Compound  Space group  Case  Theory  ΔEf [eV]
CaSc₃Se₄  Cmmm  neutral v_Sc, Sc-rich  ML-r2SCAN  0.4
Cr₂MnGaN  Pmm2  neutral v_N, N-rich  ML-r2SCAN  2.1
NiPtCuIn  F4̄3m  neutral v_Pt, Pt-rich  ML-r2SCAN  1.0
BaRuN₃  Cmcm  neutral v_N, N-rich  ML-r2SCAN  0.7